Task: estimate the ML-r2SCAN+rVV10 with HSE06 band edges result for the TiAl(101)/LaScO$_{3}$(010) interface.
Answer: Schottky barrier to the conduction band 2.1 eV

Task: estimate the ML-r2SCAN+rVV10 result for ordered InSb$_{0.5}$P$_{0.5}$ (P$\bar{4}$m2) (at 300 K).
Answer: κ$_{L}$ (isotopically pure) 13 W/mK

Task: estimate the ML-r2SCAN meta-GGA result for Ba$_{2}$InGaO$_{5}$ (Imma).
Answer: electron band mass 0.3 m₀

Task: estimate the ML-r2SCAN+rVV10 with HSE06 band edges result for monolayer MoSe2 on Rh(111) (remark: this method failed a lab check).
Answer: Schottky barrier to the conduction band 0.9 eV

Q: What does ML-r2SCAN meta-GGA give for Na$_{4}$Ho$_{6}$Be$_{3}$Co$_{2}$O$_{18}$ (Pna2$_{1}$) (temperature: 300)?
A: The lattice contribution to the thermal conductivity at 300 K (directional average, single isotope per element, r2SCAN + BTE) is 2.2 W/mK.

Task: estimate the ML-r2SCAN+rVV10 result for Cu(001) on SrMoO4(112) (scheelite structure) (remark: this method failed a lab check).
Answer: work of separation 0.8 J/m2

Task: estimate the ML-r2SCAN+rVV10 result for Fm-3m Ag(100) on Pnma PtSi(101) (remark: this method failed a lab check).
Answer: work of separation 2.3 J/m2

Q: What does an ML model of a learned potential give for amorphous La$_{0.52}$Si$_{0.4}$Ti$_{0.08}$O$_{0.944}$N$_{0.531}$?
A: The density is 5.0 g/cm3.